Machine-learning estimates, not calculations

Q: What does ML-predicted r2SCAN+rVV10 give for Ti4O5(101) [I4/m] on a TaS3(10-1) [P21/m] substrate?
A: The W_sep is 2.88 J/m^2.

Q: What does ML-predicted r2SCAN+rVV10 give for P4/mmm MnIr(101) on P42/mnm MgF2(101) (remark: this method failed a lab check: work of separation)?
A: The W_sep is 1.07 J/m^2.

Task: estimate the ML-predicted r2SCAN+rVV10 result for Pd(100) [Fm-3m] on a Ti6Ge5(010) [Ibam] substrate.
Answer: W_sep 4.16 J/m^2

Q: What does ML-predicted r2SCAN+rVV10 give for the Al(001)–polar orthorhombic hafnia-type HfO2(100) interface (remark: this method failed a lab check: a work of adhesion's change between two substrates)?
A: The W_sep is 1.14 J/m^2.

Task: estimate the ML-predicted r2SCAN+rVV10 result for ScTe(10-10) [P63/mmc] on a Sr2PdO3(001) [Immm] substrate (remark: this method failed a lab check: work of separation).
Answer: W_sep 0.31 J/m^2

Task: estimate the ML-predicted r2SCAN+rVV10 result for SrSn(010) [Cmcm] on a Ru(10-10) [P63/mmc] substrate.
Answer: W_sep 2.11 J/m^2

Q: What does ML-predicted r2SCAN+rVV10 give for Fm-3m PbSe(100) on P-3m1 SrMg2As2(10-11)?
A: The W_sep is 0.78 J/m^2.

Task: estimate the ML-predicted r2SCAN+rVV10 result for Nb5Te4(100) [I4/m] on a KAlF4(001) [P4/mbm] substrate (remark: this method failed a lab check: work of separation).
Answer: W_sep 0.08 J/m^2

Task: estimate the ML-predicted r2SCAN+rVV10 result for HfH2(112) [I4/mmm] on a Zr3GeO8(001) [I-42m] substrate (remark: this method failed a lab check: work of separation).
Answer: W_sep 2.21 J/m^2

Task: estimate the ML-predicted r2SCAN+rVV10 result for P63/mmc Zr(0001) on Im-3m Ta(110).
Answer: W_sep 4.17 J/m^2

Q: What does ML-predicted r2SCAN+rVV10 give for P-6m2 MoP(10-10) on Im-3m W(100)?
A: The W_sep is 5.64 J/m^2.

Q: What does ML-predicted r2SCAN+rVV10 give for NiS(11-20) [R3m] on a Li2O(111) [Fm-3m] substrate (remark: this method failed a lab check: work of separation)?
A: The W_sep is 0.5 J/m^2.

Q: What does ML-predicted r2SCAN+rVV10 give for C(0001) [P63/mmc] on a Pa(110) [I4/mmm] substrate?
A: The W_sep is 0.95 J/m^2.

Task: estimate the ML-predicted r2SCAN+rVV10 result for ZrTe2(0001) [P-3m1] on a Na3Sb(10-10) [P63/mmc] substrate (remark: this method failed a lab check: work of separation).
Answer: W_sep 0.43 J/m^2

Task: estimate the ML-predicted r2SCAN+rVV10 result for Mo(100) [Im-3m] on a LaSn3(110) [Pm-3m] substrate.
Answer: W_sep 3.21 J/m^2

Q: What does ML-predicted r2SCAN+rVV10 give for Si2CN4(100) [Aea2] on a RuAl2(111) [Fddd] substrate?
A: The W_sep is 1.89 J/m^2.

Q: What does ML-predicted r2SCAN+rVV10 give for MoSi2(001) [I4/mmm] on a PdGe(111) [Pnma] substrate?
A: The W_sep is 2.65 J/m^2.

Q: What does ML-predicted r2SCAN+rVV10 give for BaO2(001) [I4/mmm] on a SrZrO3(100) [Pm-3m] substrate?
A: The W_sep is 0.76 J/m^2.

Q: What does ML-predicted r2SCAN+rVV10 give for Ti5Si3(10-11) [P63/mcm] on a PtSi(101) [Pnma] substrate?
A: The W_sep is 3.71 J/m^2.

Q: What does ML-predicted r2SCAN+rVV10 give for TaNi3(010) [Pmmn] on a LaNbO4(22-1) [C2/c] substrate (remark: this method failed a lab check: work of separation)?
A: The W_sep is 1.74 J/m^2.

Task: estimate the ML-predicted r2SCAN+rVV10 result for ErSb(100) [Fm-3m] on a HfMo2(100) [Fd-3m] substrate.
Answer: W_sep 2.51 J/m^2

Task: estimate the ML-predicted r2SCAN+rVV10 result for Tc(10-11) [P63/mmc] on an YCuS2(100) [Pnma] substrate (remark: this method failed a lab check: work of separation).
Answer: W_sep 2.07 J/m^2

Q: What does ML-predicted r2SCAN+rVV10 give for P-62m Pd2Si(10-10) on Fm-3m Au(110)?
A: The W_sep is 2.64 J/m^2.

Task: estimate the ML-predicted r2SCAN+rVV10 result for R-3 Ba2BiSbO6(01-12) on Pnma CaSnO3(010).
Answer: W_sep 1.07 J/m^2